Estimated by a model fitted to DFT

According to ML-predicted r2SCAN+rVV10, a film of In(110) on GaF3(10-14) (remark: this method failed a lab check: work of separation) has a work of interfacial separation of 0.52 J/m².
According to ML-predicted r2SCAN+rVV10, a film of HfH2(101) on BaAg5(10-10) has a work of interfacial separation of 1.58 J/m².
At the ML-predicted r2SCAN+rVV10 level, a film of BaNiF6(11-20) on LaLuO3(100) shows a work of interfacial separation of 1.21 J/m².
At the ML-predicted r2SCAN+rVV10 level, a film of BaSiN2(010) on NaTmS2(10-14) shows a work of interfacial separation of 0.52 J/m².
At the ML-predicted r2SCAN+rVV10 level, Fm-3m Ni(100) on Pnma PtGe(011) shows a work of interfacial separation of 2.97 J/m².
According to ML-predicted r2SCAN+rVV10, CuZn(110) on TiSi2(001) (C54 structure) (remark: this method has passed no lab check, and failed one on pairs that react) has a work of separation (WoS) of 2.76 J/m².
According to ML-predicted r2SCAN+rVV10, a film of PtGe2(110) on Ti3Se4(10-10) has a work of interfacial separation of 1.36 J/m².
According to ML-predicted r2SCAN+rVV10, R-3m Ti8C5(01-12) on F-43m CdSe(100) (remark: this method failed a lab check: work of separation) has a work of interfacial separation of 2.31 J/m².
According to ML-predicted r2SCAN+rVV10, a film of BeSe(111)A on Ac2O3(0001) has a work of interfacial separation of 1.58 J/m².
At the ML-predicted r2SCAN+rVV10 level, a film of Mo(110) on Sc5Si3(0001) shows a work of interfacial separation of 3.86 J/m².
At the ML-predicted r2SCAN+rVV10 level, a film of Ag3Sn(001) on WB(001) shows a work of interfacial separation of 2.07 J/m².
According to ML-predicted r2SCAN+rVV10, Fm-3m Mg2Sn(111) on P212121 BeO2H2(101) has a work of interfacial separation of 0.68 J/m².